Surrogate-model predictions

{"compound": "P-3m1 PtSe2(0001) with an Im-3m W(100) overlayer", "method": "ML-estimated r2SCAN+rVV10", "work of separation [J/m²]": 2.56}
{"compound": "Fd-3m Pd13Te3(100) on Cmme Pb2OClF(010)", "method": "ML-estimated r2SCAN+rVV10", "remark": "this method failed a lab check: work of separation", "work of separation [J/m²]": 0.77}